# A fitted model's guesses for real and hypothetical materials

compound  space group  system  theory  remark  result
monolayer WSi2N4/dicalcium nitride interface  -  -  ML-r2SCAN+rVV10  -  unrelaxed work of separation W_sep 0.77 J/m^2
Mg2HgS3  Fdd2  -  ML-HSE06  -  estimated band-gap energy 2.80 eV
Sc5Si3  I4/mcm  -  ML-r²SCAN  -  bulk modulus B 90 GPa
Sr3WN4  C2/c  -  ML-r²SCAN  -  electronic contribution to the dielectric constant from r2SCAN 4.69
thallium bismuth sulfide (10-11)/tetragonal germanium dioxide (100) stack  -  -  ML-r2SCAN+rVV10  this method failed a lab check  W_sep 0.30 J/m^2
BaAlSiO4(OH)  P21/c  (001) surface, from the bulk band edges  ML-r²SCAN  -  E_vac − E_VBM 6.30 eV
Li4Be3(PO4)3I  Cc  -  ML-r²SCAN  -  effective mass (holes) 12.5 m_0
glassy TeO2-La2O3-SiO2-BaO (20.5 mol% La2O3, 6 mol% SiO2 and 6 mol% BaO, balance TeO2)  -  -  ML-r2SCAN+rVV10  a learned potential made the glass  dens. 5.52 g cm⁻³
La2AsN  P4/nmm  point defect V_N⁰, N-rich conditions  ML-r²SCAN  -  defect formation energy 2.64 eV
Bi3Cu on top of amorphous alumina  -  -  ML-r²SCAN  a learned potential made the glass  unrelaxed work of separation 0.18 J/m^2
N10H18O10Yb  P-1  -  ML-r2SCAN+rVV10  -  E_form -0.71 eV atom⁻¹
FeTiO3  Cc  -  ML-HSE06  -  high-frequency relative permittivity 5.61